Estimates for ideal, clean interfaces

{"compound": "I4/mcm CuAl₂(110) grown on R3̄m RbHoSe₂(101̄1)", "method": "surrogate r2SCAN+rVV10", "remark": "this method failed a lab check: work of separation", "W_sep [J m-2]": 0.7}
{"compound": "C2/m ZnV₂O₆(101̄) grown on Pnma GeS(100)", "method": "surrogate r2SCAN+rVV10", "W_sep [J m-2]": 0.5}
{"compound": "TiN(001) on top of GaN(101̄0)", "method": "surrogate r2SCAN+rVV10", "remark": "this method failed its lab check", "W_sep [J m-2]": 1.23}
{"compound": "I4/mmm WSi₂(001) grown on Fm3̄m HgF₂(100)", "method": "surrogate r2SCAN+rVV10", "remark": "this method failed a lab check: work of separation", "W_sep [J m-2]": 3.49}